Output of a DFT surrogate for real and hypothetical materials (not calculations)

Pb3YO6 (lead yttrium oxide) in C2/m, No. 12 by ML-r2SCAN+rVV10 -> energy of formation -1.79 eV per atom
NiSb2/O-terminated diamond(111) stack by ML-r2SCAN with HSE06 band edges (remark: this method failed a lab check) -> electron barrier 3.99 eV
AuGaS2 (gold gallium sulfide) in R-3m, No. 166 by ML-r2SCAN -> hole mass 0.50 m_e
HfNb2Te9 in P21/m, (010) surface by ML-r2SCAN+D4 -> work function 4.66 eV
Y-Ni compound Y2Ni3 in Cmce, No. 64 by ML-r2SCAN -> bulk modulus 103 GPa
Tl2Bi2US6 (thallium bismuth uranium sulfide) in C2/m, No. 12 by ML-r2SCAN+rVV10 -> mean electron mass 7.4 electron masses
Ru-Ir-Ga compound RuIr4Ga5 in P4/mmm, No. 123 by ML-r2SCAN -> shear modulus 91 GPa
KRbLa2Fe2O6 in C2/m by ML-r2SCAN -> mean electron mass 1.06 electron masses